Estimated by a model fitted to DFT

monoclinic HfO2 in P21/c, vacancy of O next to interstitial Li / ML-predicted HSE06 (remark: shallow levels aren't counted) / (0/-1) thermodynamic transition level above the valence band edge 5.16 eV